Predictions of a model fitted to DFT for possibly hypothetical materials

At the ML-r²SCAN+rVV10 level, GePSe2 [Pmmm, orthorhombic] shows an interband ε2 (0.5 eV) of 22.2.